Task: estimate the ML-r2SCAN+rVV10 result for glassy Ta32Te30S38 (remark: a learned potential made the glass).
Answer: Young's modulus 42.5 GPa

Q: What does ML-r2SCAN+rVV10 give for amorphous Si42Hf30Mo28 oxynitride with 40% N (remark: a learned potential made the glass)?
A: The Young's modulus is 131 GPa.

Task: estimate the ML-r2SCAN+rVV10 result for amorphous In66Zn16Ga12Sn6 oxide (remark: a learned potential made the glass).
Answer: Young's modulus 109 GPa

Q: What does ML-r2SCAN+rVV10 give for glassy Si0.95Zr0.05O1.53N0.313 (remark: a learned potential made the glass)?
A: The Young's modulus is 92 GPa.

Q: What does ML-r2SCAN+rVV10 give for glassy (GeO2)0.731(PbO)0.254(In2O3)0.015 (remark: a learned potential made the glass)?
A: The Young's modulus is 43.9 GPa.

Task: estimate the ML-r2SCAN+rVV10 result for amorphous Sn64Ga22Al14 oxide (remark: a learned potential made the glass).
Answer: Young's modulus 135 GPa

Q: What does ML-r2SCAN+rVV10 give for glassy (SiO2)0.88(BaO)0.07(ZrO2)0.05 (remark: a learned potential made the glass)?
A: The Young's modulus is 62 GPa.

Task: estimate the ML-r2SCAN+rVV10 result for glassy Si0.87B0.13O0.928N0.672 (remark: a learned potential made the glass).
Answer: Young's modulus 129 GPa

Q: What does ML-DFT (r2SCAN) give for melt-quenched amorphous Fe74Ta12B14 (remark: a learned potential made the glass; the modulus is about 15% above a fully relaxed glass's)?
A: The Young's modulus is 162 GPa.

Q: What does ML-r2SCAN+rVV10 give for glassy Nb0.55Lu0.45O1.675N0.25 (remark: a learned potential made the glass)?
A: The Young's modulus is 106 GPa.

Q: What does ML-r2SCAN+rVV10 give for glassy Si34C56O5H5 (mass density 2.655 g cm⁻³) (remark: a learned potential made the glass)?
A: The Young's modulus is 238 GPa.

Task: estimate the ML-r2SCAN+rVV10 result for glassy (SiO2)0.901(Al2O3)0.066(B2O3)0.033 (remark: a learned potential made the glass).
Answer: Young's modulus 67 GPa

Q: What does ML-r2SCAN+rVV10 give for glassy (SnO2)0.87(In2O3)0.096(Ta2O5)0.034 (remark: a learned potential made the glass)?
A: The Young's modulus is 124 GPa.

Task: estimate the ML-r2SCAN+rVV10 result for amorphous Co39Ge36Zn25 oxide (remark: a learned potential made the glass).
Answer: Young's modulus 82 GPa

Q: What does ML-r2SCAN+rVV10 give for glassy (SrO)0.44(HfO2)0.39(ZrO2)0.09(SnO2)0.08 (remark: a learned potential made the glass)?
A: The Young's modulus is 90 GPa.

Task: estimate the ML-DFT (r2SCAN) result for amorphous Co58B33Si9 (remark: a learned potential made the glass; the modulus is about 15% above a fully relaxed glass's).
Answer: Young's modulus 215 GPa

Q: What does ML-r2SCAN+rVV10 give for amorphous Ta93Y7 oxynitride with 48% N (remark: a learned potential made the glass)?
A: The Young's modulus is 140 GPa.

Task: estimate the ML-r2SCAN+rVV10 result for amorphous Sb70Si23Ga7 oxide (remark: a learned potential made the glass).
Answer: Young's modulus 67 GPa

Task: estimate the ML-r2SCAN+rVV10 result for glassy (Al2O3)0.412(La2O3)0.269(ZrO2)0.319 (remark: a learned potential made the glass).
Answer: Young's modulus 108 GPa

Q: What does ML-DFT (r2SCAN) give for melt-quenched amorphous Fe63W17B20 (remark: a learned potential made the glass; the modulus is about 15% above a fully relaxed glass's)?
A: The Young's modulus is 188 GPa.

Task: estimate the ML-r2SCAN+rVV10 result for glassy Y0.7Lu0.3O0.6N0.6 (remark: a learned potential made the glass).
Answer: Young's modulus 103 GPa

Task: estimate the ML-r2SCAN+rVV10 result for glassy Sb4Se93S3 (remark: a learned potential made the glass).
Answer: Young's modulus 11.9 GPa

Q: What does ML-r2SCAN+rVV10 give for amorphous Si43Hf40Ga17 oxide (remark: a learned potential made the glass)?
A: The Young's modulus is 92 GPa.

Q: What does ML-r2SCAN+rVV10 give for glassy Hf0.79Sc0.21O0.722N0.782 (remark: a learned potential made the glass)?
A: The Young's modulus is 161 GPa.

Task: estimate the ML-r2SCAN+rVV10 result for glassy Ge30Sb22Te15Se33 (remark: a learned potential made the glass).
Answer: Young's modulus 26.0 GPa

Q: What does ML-r2SCAN+rVV10 give for glassy Si19C51N7H23 (at.%, mass density 1.893 g cm⁻³) (remark: a learned potential made the glass)?
A: The Young's modulus is 107 GPa.

Q: What does ML-DFT (r2SCAN) give for glassy Zr16Hf10S74 (remark: a learned potential made the glass; the modulus is about 15% above a fully relaxed glass's)?
A: The Young's modulus is 40.8 GPa.

Task: estimate the ML-r2SCAN+rVV10 result for amorphous Sn56Ti22Sb12Zn10 oxide (remark: a learned potential made the glass).
Answer: Young's modulus 121 GPa

Q: What does ML-r2SCAN+rVV10 give for Si–Mg–B–Al–O–N glass (25.4 at.% Si, 7 at.% Mg, 4.5 at.% B, 4.1 at.% Al, 35.4 at.% O and 23.6 at.% N) (remark: a learned potential made the glass)?
A: The Young's modulus is 134 GPa.

Q: What does ML-r2SCAN+rVV10 give for glassy Ge19Te61Se20 (remark: a learned potential made the glass)?
A: The Young's modulus is 18.0 GPa.

Task: estimate the ML-r2SCAN+rVV10 result for glassy Ga48Sb17Te35 (remark: a learned potential made the glass).
Answer: Young's modulus 43.8 GPa

Task: estimate the ML-r2SCAN+rVV10 result for glassy (HfO2)0.88(La2O3)0.047(TiO2)0.073 (remark: a learned potential made the glass).
Answer: Young's modulus 139 GPa